These calculated values have been blurred a little, so none is exact

approximate HSE06 predicts that Se on Si's site next to interstitial Cl in silicon has a neutral-state association energy of 1.41 eV.